# Properties predicted by machine learning for materials that may not exist (not simulated directly)

At the ML-DFT (r2SCAN) level, Ca2 Pt5 Si3 (space group Ibam) shows a plasma frequency of 3.05 eV.
According to ML-r2SCAN+rVV10, C₁₃H₁₈N₂O₆ (space group P1̄) has a hole mass of 11.4 m_e.
According to ML-DFT (r2SCAN), the (010) facet of Cu1 In8 Si2 Sn10 (space group C2/m) has a work function of 4.17 eV.
According to ML-r2SCAN+rVV10, the osmium(0001)/monolayer tin diselenide contact has a unrelaxed work of separation of 5.05 J/m².
According to ML-DFT (r2SCAN), a neutral vacancy on the O sublattice in O7 Sb1 Y3 (space group P1̄) (O-rich) has a formation energy of 3.76 eV.
According to ML-HSE06 + SOC, the Cd₀.₃₁₂₅Mg₀.₆₈₇₅S₀.₅₆₂₅Te₀.₄₃₇₅–Cd₀.₅Hg₀.₅Se heterointerface on a (001) InP substrate (remark: this method failed a lab check) has an electron barrier from the first layer into the second of -1.56 eV.
According to ML-r2SCAN+U, Co1 F6 Mg1 (space group I4̄2m) has a predicted band gap of 1.82 eV.
According to ML-r2SCAN with HSE06 band edges, a ZrIr₃ contact to c-BN(001) (remark: this method failed a lab check) has an electron barrier of 3.74 eV.